Estimates, from a fitted model

Product: Ba9 F2 Fe7 Na5 O21 (#1)
ML-estimated mean atomic volume: 15.99 Å³
Product: Br2 C10 Mn2 O11 Tb2
ML-estimated mean atomic volume: 17.59 Å³